Approximate values from a learned model for real and hypothetical materials (not first-principles results):

Calculations on tetragonal YRhTe2 in P4/nmm with ML-GGA-PBEsol yield a modulus of rigidity (G) of 26.4 GPa.

With ML-r²SCAN, we obtain for Mg2SeS in Pna21 a modulus of rigidity (G) of 18.9 GPa.